formula	space group	method	result
monoclinic C6H12BrNS3	P2_1, No. 4	ML-r²SCAN+SOC	VB spin splitting 11.6 meV
cubic YMg2In	Fm-3m, No. 225	ML-r²SCAN	visible transmittance T_vis at a film thickness of 10 nm 15 %
Rb2CeIn2As4	Imm2	ML-r²SCAN+rVV10 shifted to the HSE06 gap	589 nm birefringence 0.8
cubic HfZrMnIr	F-43m, No. 216	ML-r²SCAN	energy of the lowest plasmon mode 14 eV
orthorhombic BiMoPb4O2	Pnna, No. 52	ML-r²SCAN+rVV10	second-order elastic constant C66 23 GPa
orthorhombic FrMnInF6	Imma, No. 74	ML-r²SCAN+U	spacing of the two lowest conduction bands in the spin channel of the CBM 1.8 eV
TlAl3Sb4	P-43m	ML-r²SCAN+rVV10 and r²SCAN	polaron binding energy for holes 4 meV
tetragonal Sc2Ti4Sb3As	P-4m2, No. 115	ML-r²SCAN	N(E_F) 0.60 per eV per atom
Ca3Ce2HfN6	C2/m	ML-r²SCAN shifted to the HSE06 gap	estimated excess of the optical onset over the energy gap 0.11 eV
cubic MnGa53	F-43m, No. 216	ML-r²SCAN	mean atomic volume 19 Å³/atom
monoclinic Ca3MnO4	C2/m, No. 12	ML-r²SCAN+U	spacing of the two lowest conduction bands in the spin channel of the CBM 0.3 eV
tetragonal BaHf4Zr2Cd4Co8	P4_2/mnm, No. 136	ML-r²SCAN	second-order elastic constant C13 58 GPa